# Neural-network predictions

[ML-r2SCAN+rVV10 with HSE06 band edges] F-43m InSb(110) on Fm-3m LaN(100): VBO (InSb relative to LaN) = 0.61 eV
[ML-r2SCAN+rVV10 with HSE06 band edges] CuAlS2(110)/Y2O3(110) heterostructure, coincidence cell 2: VBO (CuAlS2 relative to Y2O3) = 2.55 eV
[ML-r2SCAN+rVV10 with HSE06 band edges] BaCO3(001)/SrN2O6(100) heterostructure: VBO (BaCO3 relative to SrN2O6) = 2.56 eV
[ML-r2SCAN+rVV10 with HSE06 band edges] Zn2SnO4(100) [spinel (110)]/Mg2Si(111) heterostructure: VBO (Zn2SnO4 relative to Mg2Si) = -2.68 eV
[ML-r2SCAN+rVV10 with HSE06 band edges] tetragonal ZrO2(100)/AlGaAs2(100) [zincblende (110)] heterostructure: VBO (ZrO2 relative to AlGaAs2) = -4.07 eV
[ML-r2SCAN+rVV10 with HSE06 band edges] cubic CuI(110)/Li2AgSb(100) heterostructure: VBO (CuI relative to Li2AgSb) = -1.80 eV
[ML-r2SCAN+rVV10 with HSE06 band edges] GeSe(100)/cubic ZnS(110) heterostructure: VBO (GeSe relative to ZnS) = 1.45 eV
[ML-r2SCAN+rVV10 with HSE06 band edges] I-42d CuPN2(100) on R-3m KLaS2(10-11): VBO (CuPN2 relative to KLaS2) = 0.67 eV
[ML-r2SCAN+rVV10 with HSE06 band edges] Fm-3m LaN(100) on R3m MoS2(0001): VBO (LaN relative to MoS2) = 0.67 eV
[ML-r2SCAN+rVV10 with HSE06 band edges] hexagonal Si3N4(10-10)/cubic ZnS(110) heterostructure: VBO (Si3N4 relative to ZnS) = -0.45 eV
[ML-r2SCAN+rVV10 with HSE06 band edges] R-3m AgInO2(01-12) on P-4m2 Ga2AsP(100) [zincblende (110)]: VBO (AgInO2 relative to Ga2AsP) = -1.30 eV
[ML-r2SCAN+rVV10 with HSE06 band edges] F-43m CuI(110) on Pnma MoO3(100): VBO (CuI relative to MoO3) = 2.65 eV
[ML-r2SCAN+rVV10 with HSE06 band edges] SrZn2As2(0001)/Ba2HfS4(001) heterostructure: VBO (SrZn2As2 relative to Ba2HfS4) = 1.65 eV
[ML-r2SCAN+rVV10 with HSE06 band edges] Sr2PdO3(001)/hexagonal CdS(10-10) heterostructure: VBO (Sr2PdO3 relative to CdS) = 0.43 eV
[ML-r2SCAN+rVV10 with HSE06 band edges] hexagonal GaN(0001)A/InP(111)B heterostructure, coincidence cell 2: VBO (GaN relative to InP) = -1.12 eV
[ML-r2SCAN+rVV10 with HSE06 band edges] RuSb2(101)/cubic C(111) heterostructure: VBO (RuSb2 relative to C) = 0.97 eV
[ML-r2SCAN+rVV10 with HSE06 band edges] Si2N2O(100)/TiNiSn(110) heterostructure: VBO (Si2N2O relative to TiNiSn) = -2.31 eV
[ML-r2SCAN+rVV10 with HSE06 band edges] FeF2(001)/WSe2(0001) heterostructure: VBO (FeF2 relative to WSe2) = -0.40 eV
[ML-r2SCAN+rVV10 with HSE06 band edges] Ca4P2O(101)/cubic C(111) heterostructure, coincidence cell 2: VBO (Ca4P2O relative to C) = 0.59 eV
[ML-r2SCAN+rVV10 with HSE06 band edges] P-3m1 SnSe2(0001) on P6322 BaAl2O4(0001): VBO (SnSe2 relative to BaAl2O4) = 0.40 eV
[ML-r2SCAN+rVV10 with HSE06 band edges] PtAs2(110)/tetragonal ZrO2(101) heterostructure: VBO (PtAs2 relative to ZrO2) = 3.22 eV
[ML-r2SCAN+rVV10 with HSE06 band edges] KZnF3(110)/c-BN(110) heterostructure: VBO (KZnF3 relative to BN) = -2.51 eV
[ML-r2SCAN+rVV10 with HSE06 band edges] P43212 ZnP2(001) on Fd-3m Ge(111), fit 2: VBO (ZnP2 relative to Ge) = -1.18 eV
[ML-r2SCAN+rVV10 with HSE06 band edges] BiScO3(010)/ScAl3C3(0001) heterostructure: VBO (BiScO3 relative to ScAl3C3) = -3.15 eV
[ML-r2SCAN+rVV10 with HSE06 band edges] InGaP2(100) [zincblende (110)]/Lu2SiO5(10-1) heterostructure: VBO (InGaP2 relative to Lu2SiO5) = 3.12 eV
[ML-r2SCAN+rVV10 with HSE06 band edges] cubic CdSe(100)/BaMg2Sb2(0001) heterostructure: VBO (CdSe relative to BaMg2Sb2) = -0.92 eV
[ML-r2SCAN+rVV10 with HSE06 band edges] PbI2(0001) [4H polytype]/PbS(100) heterostructure, coincidence cell 2: VBO (PbI2 relative to PbS) = -2.21 eV
[ML-r2SCAN+rVV10 with HSE06 band edges] MgO(100)/RuAs2(010) heterostructure: VBO (MgO relative to RuAs2) = -0.86 eV
[ML-r2SCAN+rVV10 with HSE06 band edges] ZnTe(110)/NiPS3(001) heterostructure: VBO (ZnTe relative to NiPS3) = 1.36 eV
[ML-r2SCAN+rVV10 with HSE06 band edges] K2PdCl4(001)/AgCuS(110) heterostructure, coincidence cell 2: VBO (K2PdCl4 relative to AgCuS) = -2.14 eV
[ML-r2SCAN+rVV10 with HSE06 band edges] rhombohedral BaTiO3(11-20)/Ga2AsP(100) [zincblende (110)] heterostructure: VBO (BaTiO3 relative to Ga2AsP) = -3.62 eV
[ML-r2SCAN+rVV10 with HSE06 band edges] P63mc AlN(10-10) on I-42d CuInS2(101): VBO (AlN relative to CuInS2) = -1.67 eV